All values below are estimates from a machine-learned model of what the named method would give, not calculations or measurements. Some random noise has been added.

ML-predicted HSE06 predicts the defect-defect binding energy for S at an interstitial site and Re occupying one Si site side by side in SiGe, ordered as zinc blende (the real alloy is random) (remark: all defects neutral) to be about 1.31 eV.
The binding energy (neutral pair relative to its separate neutral parts, positive if bound) obtained with ML-predicted HSE06 for the Be_Si substitutional defect and an extra F atom between lattice sites on neighbouring sites in silicon is about 2.08 eV.
Property: pair binding strength (energy by which the neutral pair lies below its separate neutral constituents); system: substitutional Sr directly beside an interstitial Co atom in Si; ML-predicted HSE06 value: about 2.4 eV.
Within ML-predicted HSE06, the pairing energy (isolated neutral defects minus neutral pair, positive if bound) for F on the Ge sublattice directly beside substitutional Mg on the Ge site in SiGe, ordered as zinc blende (the real alloy is random) comes to 2.41 eV.
The ML-predicted HSE06 result for the neutral-pair binding energy of the 1NN complex of Ta on a host lattice site with one Sb atom in place of a host Si atom in Si (Fd-3m) is 1.41 eV.
We consider a cluster of one Be and one Si substituted next to a vacancy in Ge (Fd-3m), for which the ML-predicted HSE06 total neutral-cluster binding energy is 0.4 eV.
Method: ML-predicted HSE06; property: sequential binding energy (energy with which the preformed neutral cluster holds one further neutral interstitial); structure: the Na_i defect attached to a vacant site bordered by four Zn in substitutional positions in Si (Fd-3m); value: 2.8 eV.
Modelling Bi at a site normally held by Ge with an interstitial Cr atom as its nearest neighbour in SiGe, ordered as zinc blende (the real alloy is random) with ML-predicted HSE06, one finds that the pairing energy (isolated neutral defects minus neutral pair, positive if bound) is 0.2 eV.
If you need the neutral-pair binding energy (positive when the pair is more stable than its separate neutral parts) for Sr substituting for Ge as a nearest neighbour of substitutional Fe on the Si site in SiGe, ML-predicted HSE06 gives 1.7 eV.
